Machine-learning estimates, not calculations

Calculations on a NdZn(110)/TiN(100) junction with surrogate r2SCAN+rVV10 yield a separation work of 1.7 J/m2.

Calculations on a Pd2Ge(11-21)/Mg(10-11) junction with surrogate r2SCAN+rVV10 yield a separation work of 2.3 J/m2.

With surrogate r2SCAN+rVV10, we obtain for a Ni3Sn4(001)/LaGa2(0001) junction a separation work of 2.4 J/m2.

Calculations on a Co2B(101)/CaF2(110) junction with surrogate r2SCAN+rVV10 (remark: this method failed a lab check: work of separation) yield a separation work of 1.1 J/m2.